Neural-network predictions for known or invented materials (not calculations)

ML-DFT (r2SCAN) run on Au₂CrRh(211) surface [P4/mmm] finished: WF = 4.7 eV
ML-hybrid DFT (HSE06) run on LaPu₂F₁₁ [Ibam] finished: predicted band gap = 4.0 eV